Formula  Space group  Case  Method  Remark  Result
monoclinic GaAl2N3  Cc  aluminum antisite on the gallium site, in the growth limit that most favours this defect  ML-r²SCAN with HSE06 band edges  further charges may be stable  formation energy with Fermi level in mid gap -0.07 eV
rhombohedral Sr16Ti7Ga4Cu  R-3m  -  ML-r²SCAN  -  plasma frequency 1.16 eV
In0.25Ga0.75As0.75Sb0.25/InAs0.625P0.375 on In0.375Al0.625As(001)  -  -  ML-HSE06+SOC  this method failed a lab check  electron barrier from the first layer into the second -0.19 eV
FeNiP10Pt3  P4/n  -  ML-r²SCAN  without LO-TO splitting  highest zone-center phonon 497 cm⁻¹
amorphous Ge12As7S54Te27  -  -  ML-r²SCAN+D3  a learned potential made the glass  formation energy -0.06 eV/atom
Fe2Ru5  C2/m  (31-1) surface  ML-r²SCAN  -  surface energy 2.52 J/m²
rhombohedral Ca7Hf(BO3)6  R-3  lithium replacing calcium  ML-HSE  further charges may be stable  transition level above valence band (0/-1) 0.89 eV
tetragonal Nd2CuO4  I4/mmm  (0 0 1)-oriented surface  ML-r²SCAN  -  surface energy 1.23 J/m²
tetragonal Sr2RhAgN  P4/mmm  Sr–Rh exchange defect, charge: 0  ML-r²SCAN  -  energy to exchange two nearby atoms 3.65 eV
NiTe2 contact to MoSe2 monolayer  -  -  ML-r²SCAN+rVV10  -  unrelaxed work of separation 0.30 J/m²
Mg(0001) on an AlInAs2(100) [zincblende (110)] substrate  -  -  ML-r²SCAN+rVV10 with HSE06 band edges  this method failed a lab check  electron barrier 0.47 eV
cubic PbHg3F8  Pm-3m  -  ML-r²SCAN  -  shear modulus 19.9 GPa